Estimated by a model fitted to DFT

| Crystal | Space group | Case | Method | Remark | Result |
|---|---|---|---|---|---|
| AlN | P63mc | Cd interstitial [+2], wurtzite | surrogate HSE06 | - | migration energy 0.93 eV |
| molybdenite (MoS2) | P63/mmc | Si-on-S substitution and Ti substituting for Mo side by side | ML-estimated HSE06 | shallow levels aren't counted | 0/-1 thermodynamic level below the CBM 1.02 eV |
| HfSiO4 | I41/amd | nearest-neighbour pair of Zr at a site normally held by Si and Al occupying one Si site | ML-predicted HSE06 | - | pair binding energy (Al_Si(+1) + Zr_Si(+1) → Al_Si–Zr_Si(+2)) 0.13 eV |
| monoclinic ZrO2 | P21/c | La-on-Zr substitution as a nearest neighbour of one N atom in an interstitial position | ML-estimated HSE06 | - | fixed-charge binding energy for La_Zr(-1) + N_i(+2) → La_Zr–N_i(+1) 0.79 eV |
| silicon | - | complex of Mo on the Si site and interstitial Ni | ML-estimated HSE06 | - | binding energy associated with Mo_Si(+2) + Ni_i(0) → Mo_Si–Ni_i(+2) 0.06 eV |
| cuprite Cu2O | - | K interstitial beside an extra, interstitial C atom | ML-estimated HSE06 | - | stabilization energy of the pair in C_i(0) + K_i(+1) → C_i–K_i(+1) 0.46 eV |
| C | - | Si on interstitial sites, q = +4, diamond-cubic | estimated HSE06 | - | hopping barrier for long-range diffusion 2.74 eV |
| rhombohedral LaAlO3 | - | Si_int in the -2 charge state | ML-r2SCAN | - | long-range migration barrier 1.43 eV |
| α-Al2O3 | - | complex of Sn on the Al site and Zn substituting for Al | estimated HSE06 | shallow levels aren't counted | location of ε(+2/+1) above the valence band edge 0.15 eV |
| β-Ga2O3 | - | Lu_i [+3] | surrogate HSE06 | - | rate-limiting migration barrier 1.51 eV |
| monoclinic HfO2 | P21/c | V_Hf vacancy paired with an O atom at an interstitial site | ML-HSE06 | shallow levels aren't counted | -4/-6 transition level relative to the CBM (downward) 2.27 eV |
| rutile TiO2 | - | complex of C replacing a Ti atom and Sc replacing a Ti atom | ML-predicted HSE06 | shallow levels aren't counted | thermodynamic -1/-3 level above the valence band 3.17 eV |
| Y2O3 | Ia-3 | -2 state of Ni on the Y site paired with a Y vacancy, bixbyite | estimated r2SCAN | - | kinetic barrier to long-range diffusion 2.39 eV |
| bulk 2H-WSe2 | - | Si at a site normally held by W paired with Be on the W sublattice at nearest-neighbour distance | ML-estimated HSE06 | shallow levels aren't counted | transition level for -1/-2 relative to the VBM 0.57 eV |
| zircon (ZrSiO4) | - | Be_Zr-Sb_Si pair | ML-estimated HSE06 | - | binding energy of the pair in charge state -3 0.24 eV |
| α-quartz SiO2 | P3221 | Ge_Si-Na_Si pair | ML-estimated HSE06 | - | complex binding energy for total charge -3 0.11 eV |
| cubic BN | - | nearest-neighbour configuration of Na substituting for B and a single Na interstitial | estimated HSE06 | - | binding energy for all-neutral constituents 6.18 eV |
| rock-salt MgO | - | complex of Te at a site normally held by O and one Cl atom in an interstitial position at nearest-neighbour separation | ML-predicted HSE06 | shallow levels aren't counted | +1/0 ionization level above the VBM 3.4 eV |
| SnO | - | +4 state of interstitial Zr, tetragonal | surrogate HSE06 | - | migration enthalpy 1.29 eV |
| rock-salt ZrN | - | vacancy-mediated K_Zr (V_Zr partner) | surrogate r2SCAN | - | energy barrier for diffusion (excluding formation) 3.38 eV |
| HfZrO4 | Pc | complex of an extra, interstitial Co atom and an extra, interstitial H atom, an ordered alloy | ML-HSE06 | shallow levels aren't counted | ε(+3/+2) above the valence band maximum 2.48 eV |
| β-Si3N4 | - | interstitial O paired with substitutional N on the Si site at nearest-neighbour distance | ML-estimated HSE06 | shallow levels aren't counted | thermodynamic 0/-1 level above the valence band 1.84 eV |
| rutile SnO2 | P42/mnm | B on Sn's site next to Fe on Sn's site | surrogate HSE06 | - | complex binding energy with E_F at the valence band's top 0.24 eV |
| 4H-SiC | - | complex of the S-on-Si substitution and one B atom in place of a host Si atom at nearest-neighbour separation | ML-predicted HSE06 | shallow levels aren't counted | location of ε(0/-1) above the valence band edge 2.74 eV |
| 2H-WS2 | P63/mmc | nearest-neighbor pair of F on the S site and Cd in place of one W atom | estimated HSE06 | - | neutral-state association energy 2.11 eV |
| GaSb-I | - | Ga at a site normally held by Sb and an interstitial Cl atom on neighbouring sites | ML-estimated HSE06 | - | energy gain upon Ga_Sb(-2) + Cl_i(+1) → Ga_Sb–Cl_i(-1) 1.03 eV |
| hexagonal GeO2 | - | interstitial potassium paired with a Ni_i interstitial | ML-HSE06 | - | pair binding energy for a Fermi level at the conduction band's bottom 0.55 eV |
| YF3 | - | Sb atom at an interstitial site with charge -1, orthorhombic | surrogate HSE06 | - | kinetic barrier to long-range diffusion 0.6 eV |
| zinc-blende BAs | - | interstitially diffusing Ta carrying total charge 0 | ML-predicted r2SCAN | - | hopping barrier for long-range diffusion 2.52 eV |
| wurtzite BeO | - | complex of an extra, interstitial Cu atom and a Li atom at an interstitial site | surrogate HSE06 | - | binding energy (positive if they attract) (Cu_i(+1) + Li_i(+1) → Cu_i–Li_i(+2)) -0.49 eV |
| zinc-blende GaAs | F-43m | Cl on As's site next to interstitial vanadium (V, which isn't a vacancy) | estimated HSE06 | shallow levels aren't counted | transition level above valence band (+2/+1) 0.56 eV |
| zincite (ZnO) | - | Mg_Zn-N_O complex | ML-predicted HSE06 | - | binding energy associated with Mg_Zn(0) + N_O(-1) → Mg_Zn–N_O(-1) -0.16 eV |